Predictions of a model fitted to DFT for materials that may not exist (not simulated directly).

Formula & Method & Remark & Estimated E$_g$ (with band tails) [eV] \\
\hline
a-Si$_{0.95}$Y$_{0.05}$O$_x$ & ML-r²SCAN & a learned potential made the glass & 5.2 \\